Estimates for ideal, clean interfaces

## monoclinic TaSe3(001) grown on hexagonal TiSe(10-10)
surrogate r2SCAN+rVV10 results
W_sep: 0.86 J/m^2

## cubic Co2MnSi(111) grown on hexagonal C(0001)
surrogate r2SCAN+rVV10 results
W_sep: 1.04 J/m^2

## tetragonal ZnCN2(110) grown on cubic Na2Te(111)
surrogate r2SCAN+rVV10 results
W_sep: 0.4 J/m^2

## orthorhombic CdP2(100) grown on cubic CuCl(100)
surrogate r2SCAN+rVV10 results
W_sep: 0.93 J/m^2

## cubic KNiF3(100) grown on tetragonal HfO2(001)
surrogate r2SCAN+rVV10 results
W_sep: 1.1 J/m^2

## P63/mmc Zr(0001) on P-3m1 MgBr2(0001)
surrogate r2SCAN+rVV10 results
remark: this method failed a lab check: work of separation
W_sep: 0.39 J/m^2

## cubic Cr(100) grown on cubic Si(100)
surrogate r2SCAN+rVV10 results
remark: this method failed a lab check: work of separation
W_sep: 3.49 J/m^2

## Pm-3n V3Sn(100) on Pm-3m YAg(110)
surrogate r2SCAN+rVV10 results
W_sep: 2.58 J/m^2

## P4/nmm BaZrN2(001) on P3121 BaZnO2(01-12)
surrogate r2SCAN+rVV10 results
W_sep: 0.82 J/m^2

## P63/mcm Ta5N6(10-10) on P-31m Ta2N(10-10)
surrogate r2SCAN+rVV10 results
W_sep: 5.01 J/m^2

## Cu(111)/TaN-terminated ε-Fe2N-structured Ta2N(10−11) stack
surrogate r2SCAN+rVV10 results
remark: this method has passed no lab check, and failed one on pairs that react
W_sep: 2.6 J/m^2

## hexagonal Ti(0001) grown on orthorhombic CaCl2(100)
surrogate r2SCAN+rVV10 results
remark: this method failed a lab check: work of separation
W_sep: 0.99 J/m^2

## cubic YPt3(110) grown on cubic ZnSe(110)
surrogate r2SCAN+rVV10 results
remark: this method failed a lab check: work of separation
W_sep: 1.84 J/m^2

## tetragonal SrZnF4(001) grown on orthorhombic Sb2S3(100)
surrogate r2SCAN+rVV10 results
W_sep: 0.28 J/m^2

## rhombohedral Ni3S2(10-11) grown on cubic InP(110)
surrogate r2SCAN+rVV10 results
remark: this method failed a lab check: work of separation
W_sep: 1.1 J/m^2

## Na(110)/CrB-structured YSi(111) stack
surrogate r2SCAN+rVV10 results
remark: this method has passed no lab check, and failed one on pairs that react
W_sep: 0.83 J/m^2

## P4/mmm CuAu(101) on P63/mmc Tm(0001)
surrogate r2SCAN+rVV10 results
W_sep: 3.5 J/m^2

## orthorhombic TaB(111) grown on orthorhombic ZrSi2(001)
surrogate r2SCAN+rVV10 results
W_sep: 3.74 J/m^2

## hexagonal Ta4AlC3(0001) grown on orthorhombic RuAs2(001)
surrogate r2SCAN+rVV10 results
remark: this method failed a lab check: work of separation
W_sep: 4.16 J/m^2

## orthorhombic Zr3AlN(001) grown on hexagonal Zr(10-11)
surrogate r2SCAN+rVV10 results
W_sep: 3.88 J/m^2

## Os(0001)/La-terminated X1 oxyorthosilicate-structured La2SiO5(010) stack
surrogate r2SCAN+rVV10 results
remark: this method failed a lab check: a work of adhesion's change between two substrates
W_sep: 1.1 J/m^2

## cubic ScSe(100) grown on hexagonal Zr2InN(0001)
surrogate r2SCAN+rVV10 results
W_sep: 2.16 J/m^2

## cubic SrS(100) grown on orthorhombic PbBr2(100)
surrogate r2SCAN+rVV10 results
W_sep: 0.59 J/m^2

## rhombohedral KNO3(11-20) grown on orthorhombic RuAs2(010)
surrogate r2SCAN+rVV10 results
W_sep: 0.65 J/m^2

## W(110) [Im-3m] grown on cubic GaSb(100)
surrogate r2SCAN+rVV10 results
remark: this method failed a lab check: work of separation
W_sep: 2.73 J/m^2

## cubic CoSi2(111) grown on rhombohedral Y2C(0001)
surrogate r2SCAN+rVV10 results
W_sep: 3.81 J/m^2

## Pd(001)/Mg-terminated cubic perovskite-structured KMgF3(001) stack
surrogate r2SCAN+rVV10 results
remark: this method failed a lab check: a work of adhesion's change between two substrates
W_sep: 0.61 J/m^2

## TiN(001)/C40-structured NbSi2(0001) stack
surrogate r2SCAN+rVV10 results
remark: this method has passed no lab check, and failed one on pairs that react
W_sep: 2.25 J/m^2

## hexagonal Ru(0001) grown on hexagonal Ni3N(10-11)
surrogate r2SCAN+rVV10 results
W_sep: 4.34 J/m^2

## Fm-3m Rh(111) on P4/nmm LaSF(001)
surrogate r2SCAN+rVV10 results
remark: this method failed a lab check: work of separation
W_sep: 2.06 J/m^2

## cubic CdS(100) grown on tetragonal SnF4(001)
surrogate r2SCAN+rVV10 results
W_sep: 0.34 J/m^2

## hexagonal PtSn(10-11) grown on orthorhombic BaPd(010)
surrogate r2SCAN+rVV10 results
W_sep: 1.77 J/m^2